crystal	functional	result
CdSSe (Se fraction 0.625)/AlGaAs (Al fraction 0.5) heterostructure, coherently strained to (001)-oriented Zn$_{0.5625}$Mg$_{0.4375}$Te	ML-HSE06 + spin-orbit coupling	predicted E$_g$(CdS$_{0.375}$Se$_{0.625}$) 1.37 eV
GaP/GaSb heterostructure, coherently strained to (110)-oriented GaSb	ML-HSE06 + spin-orbit coupling	predicted E$_g$(GaP) 0.279 eV
InAsP (P fraction 0.25)/Al$_{0.0625}$Ga$_{0.9375}$As$_{0.75}$P$_{0.25}$ heterostructure, coherently strained to (001)-oriented InP	ML-HSE06 + spin-orbit coupling	predicted E$_g$(InAs$_{0.75}$P$_{0.25}$) 0.57 eV
Al$_{0.375}$Ga$_{0.625}$As$_{0.75}$P$_{0.25}$/InGaAs (In fraction 0.6875) heterostructure, coherently strained to (110)-oriented InP	ML-HSE06 + spin-orbit coupling	predicted E$_g$(Al$_{0.375}$Ga$_{0.625}$As$_{0.75}$P$_{0.25}$) 1.06 eV
Ge/Al$_{0.9375}$Ga$_{0.0625}$As$_{0.875}$P$_{0.125}$ heterostructure, coherently strained to (001)-oriented GaAs$_{0.6875}$Sb$_{0.3125}$	ML-HSE06 + spin-orbit coupling	predicted E$_g$(Ge) 0.472 eV
ZnCdSe (Zn fraction 0.25)/CdMgSe (Cd fraction 0.4375) heterostructure, coherently strained to (001)-oriented InP	ML-HSE06 + spin-orbit coupling	predicted E$_g$(Zn$_{0.25}$Cd$_{0.75}$Se) 1.51 eV
GaAsP (P fraction 0.0625)/In$_{0.25}$Al$_{0.75}$As$_{0.4375}$P$_{0.5625}$ heterostructure, coherently strained to (110)-oriented GaAs	ML-HSE06 + spin-orbit coupling	predicted E$_g$(GaAs$_{0.9375}$P$_{0.0625}$) 1.35 eV
HgZnS (Hg fraction 0.4375)/GaAs heterostructure, coherently strained to (001)-oriented GaAs	ML-HSE06 + spin-orbit coupling	predicted E$_g$(Hg$_{0.4375}$Zn$_{0.5625}$S) 1.71 eV